hexagonal MoO in #187, migration of the O vacancy, path: the easiest
functional: ML-r²SCAN on a learned potential's paths
diffusion energy barrier: 1.56 eV

MgGeAs<sub>2</sub> (001)/Pb<sub>2</sub>ZrTiO<sub>6</sub> (110) [perovskite (100)] heterojunction
functional: ML-r²SCAN+rVV10 with HSE06 band edges
VBO (film − the substrate): 1.97 eV

tetragonal Au<sub>2</sub>SrS<sub>4</sub> in #88, Va<sub>S</sub>
functional: ML-r²SCAN+rVV10 with HSE06 band edges
remark: further charges may be stable
charge-state transition level (1-/0) referenced to the VBM: 1.54 eV

BaMnSb2Se6 in C2/c
functional: ML-r²SCAN
conduction-band effective mass: 0.82 m0